Output of a DFT surrogate (not calculations).

* Zr₆Al₆CuGe₄Pd (P3m1, #156): ML-DFT (r2SCAN) real part ε_1 of the complex permittivity for 633 nm light 5.2
* Y2Ir3AgGa4 (P-4m2): ML-DFT (r2SCAN) real part ε_1 of the complex permittivity for 633 nm light -4.1
* Sc2AsN (R3m): ML-DFT (r2SCAN) real part ε_1 of the complex permittivity for 633 nm light 9.4
* MoPd₂Ru (P4/mmm, #123): ML-DFT (r2SCAN) real part ε_1 of the complex permittivity for 633 nm light -12.1